The numbers that follow are not calculations or measurements: all are machine-learned estimates of what the specified method would give. Some random noise has been added.

Our ML-estimated r2SCAN estimate of the work of adhesion (energy per area to part the interface into relaxed surfaces, leaving the impurity where the energy is lower) for the W (110)/Pd₂Si (112̄1) junction incorporating O at a coverage of 0.88 ML (remark: not checked against measurements) is 0.52 J m-2.
Within the ML-estimated r2SCAN approximation, the solute segregation energy (energy with the dopant at its preferred interface site less that with it in the semiconductor) for an interstitial Pt atom at the NiSi₂/Ge (100) interface (remark: an idealized interface) takes the value about -1.7 eV.
The table lists the ML-estimated r2SCAN segregation energy per dopant atom for the Ru/Si (110) interface with Cr at an interstitial site (remark: an idealized interface) as -2.7 eV.
If you need the impurity-modified work of separation for Ni₂Si (210) covered first with an amount of C equivalent to 0.82 ML and then with Cu (111) (remark: this method has passed no lab check, and failed one on pairs that react), ML-estimated r2SCAN+rVV10 gives 1.95 J m-2.
Based on ML-estimated r2SCAN, the relaxed separation work (lower of the values for leaving the impurity on the film or on the substrate) for an interface holding 12.4 N atoms per square nanometre between W (110) and LaAlO₃ (112̄0) (remark: not checked against measurements) is estimated at 0.8 J m-2.
Our ML-estimated HSE06 estimate of the association energy (neutral defects, positive = bound) for B on Si's site next to P on Ge's site in zinc-blende SiGe (F-43m, an ordered alloy) is 1.4 eV.
ML-estimated r2SCAN segregation energy (dopant energy at the best interface site minus that inside the semiconductor) for Ni₄B₃ on Si (100) with Ga on the Si sublattice at the interface (remark: an idealized interface): -0.6 eV.
The ML-estimated HSE06 prediction for the binding energy (positive if they attract) (between neutral defects) of Cu on Zn's site next to interstitial Zr in wurtzite ZnO (P63mc) is 3.53 eV.
What does ML-estimated r2SCAN give for the separation energy per unit area (after relaxation, impurity kept on the side that minimizes the energy) of Pd (001) on Li₃PO₄ (010) with 1.4e15 atoms/cm² of S between them (remark: not checked against measurements)? 0.0 J m-2.
We consider the Au (111)/corundum-structured Ga₂O₃ (112̄0) junction incorporating 11.7 atoms/nm² of O (remark: this method failed a lab check: a work of adhesion's change between two substrates), for which the ML-estimated r2SCAN+rVV10 work of separation (relaxed, with the impurity staying on whichever surface gives the lower energy) is 0.9 J m-2.
As for a layer of Ru (0001) on a substrate of SnO₂ (110) with N at an areal density of 3.1 nm^-2 sandwiched between them (remark: not checked against measurements), the relaxed work of separation (impurity left on the energetically preferred surface) with ML-estimated r2SCAN comes out at 1.4 J m-2.
The binding energy (cost of moving the two defects far apart, all species neutral) obtained with ML-estimated HSE06 for the nearest-neighbour configuration of an adsorbed Fe atom and one Hf atom in place of a host Mo atom in single-layer MoSe₂ is about 1.46 eV.
Note on Al on Ge's site next to interstitial Nb in diamond-cubic Ge (Fd-3m): complex binding energy (energy cost of separating the pair) for neutral pair from neutral constituents with ML-estimated HSE06 is 1.57 eV.
System: In on Si's site next to S on Si's site in diamond cubic Si (Fd-3m); functional: ML-estimated HSE06; pairing energy (energy cost of separating the pair) for neutral pair from neutral constituents: 2.47 eV.
